Estimated by a model fitted to DFT

{"formula": "orthorhombic YF3(010)/cubic InSb(100) interface", "xc": "ML-estimated r2SCAN+rVV10", "separation work [J m⁻²]": 0.28}
{"formula": "fcc Co(111)/orthorhombic Fe3C(010) interface", "xc": "ML-estimated r2SCAN+rVV10", "separation work [J m⁻²]": 5.21}